Crystal	Symmetry	Case	Theory	Ionization energy [eV]
H1 O4 Se1 Y3(20-1) surface	C2	-	ML-r2SCAN	4.37
Ag8 Mg5 Na2 Pb5 S20(110) surface	I-4	-	ML-r2SCAN	5.54
SeO2 (selenious anhydride)	I-42d	(110) slab	ML-r²SCAN+rVV10	7.55
CdGaAsS	Pmn21	(120) surface	ML-r²SCAN+rVV10	5.59
TiO2	P-3m1	(0001) surface	ML-r2SCAN	8.94
Cr3 Hf1 O6(10-1) surface	P21	-	ML-r2SCAN	4.18
C6H2Br2ClF(010) surface	P21/c	-	ML-r2SCAN	6.10
Ga2O3 (gallium sesquioxide)	C2/m	(100) slab	ML-r2SCAN	7.31
Po2 Ra1 Sr1(0001) surface	R-3m	-	ML-r²SCAN+rVV10	3.10
As4 Nb1 O20 Ta3(001) surface	P21	-	ML-r²SCAN+U+rVV10	8.65
ScVO4 (scandium orthovanadate)	Cmcm	(112) slab	ML-r²SCAN+U	7.64
RbCuSe4	P212121	(001) surface	ML-r²SCAN+rVV10	3.99
Li1 Na3 O8 U2(301) surface	I4mm	-	ML-r2SCAN	5.19
Na2ZnS2	Pbca	(001) surface	ML-r²SCAN+rVV10	4.43
Al1 Ge1 S1(0001) surface	R-3m	-	ML-r2SCAN	4.34
YSiBr5	P21/m	(11-1) surface	ML-r2SCAN	6.16